Formula & Symmetry & Theory & Predicted band-gap energy [eV] \\
\hline
indium titanium germanide In5Ti6Ge & Cmmm & ML-r2SCAN meta-GGA & 0.00 \\
Sn2C & P-1 & ML-r2SCAN meta-GGA & 0.00 \\